Estimates, from a fitted model

# ML-estimated band-gap energy [eV]; ML-estimated volume modulus [GPa]
Hg₂Ti₃S₈ | 0.87 62
CeFe₄As₀.₀₈P₁₁.₉₂ | 0.12 146
Li0.19Cu1.81ZnSnS4 | 1.47 68
Tl₆RbGeTe₃Br₂₁ | 2.11 15.7
Ta₂Co₃O₈ | 2.84 164
NiNb₂S₅ | 0.28 65
HgRb₂SiS₄ (#7) | 2.91 23.2
TlSc₀.₉₇La₀.₀₃S₂O₈ | 5.45 32.4
Ba₄As₃S₈Br | 2.32 31.4
Ba₀.₂Ca₀.₈La₂S₄ | 2.71 68
SbS₂PbBr (#139) | 1.77 32.0
BAsS₄ | 2.67 17.7
Ga₁.₁₄Sb₀.₈₆Te₀.₀₀₆ | 0.56 54
Cd₂Na₁₁Sb₅ | 0.99 23.0
Sb₀.₄Ta₀.₆NO | 2.09 101
Cs₂As₂SnS₉ | 2.27 15.4
Ag₀.₉₂Tl₀.₀₈Br | 2.39 34.5
ErNi₀.₉₆Sb₀.₈₅Se₀.₁₅ | 0.19 98
Pr3Ag3W2S10 | 1.45 62
S₀.₉₅Se₀.₀₅ | 2.56 10.1
SnHgCu₂STe₃ | 0.53 53
ErSb₃Br₁₂ | 2.91 12.6
NaScMo2O8 | 3.91 71
CdSe₀.₉₂Te₀.₀₈ | 1.64 52